Learned estimates of DFT results for possibly hypothetical materials:

RuAl5 in P-62m / ML-r2SCAN / electrical resistivity at 300 K 21 μΩ·cm